Estimates, from a fitted model

# ML-estimated atomic volume [Å³ per atom]
B4H4PtC4O2 (No. 15): 10.45
Cs2SmTe4Ag3: 33.7
LiH4C4BrO5: 11.37
Zn3Ga2O6: 11.34
Ge3Se4: 25.6
Sc6Se7: 21.2
Ba2LuO4: 17.62
Li2Ti4H7O6: 8.46
Cu3SeS3Cl: 19.39
KMnC3O3: 14.34
ScCoTeO6: 10.86
CaCdSi: 22.6
Y2CI2 (No. 166): 27.4
BiSI0.3Cl0.7: 26.8
HgH4C4S4N6: 14.35
CrFe(TlO3)2: 11.59
KLu7Se11: 27.2
CoGe4H4O6 (No. 18): 12.64
Mn7Sr3O15: 11.45
K2Mn2C3S6F3: 20.3
TmAsPt: 19.62
Sr21Bi18Pt4: 34.3
BiP5O14 (C2/c): 12.94
Sr4H6Ir2O11: 11.40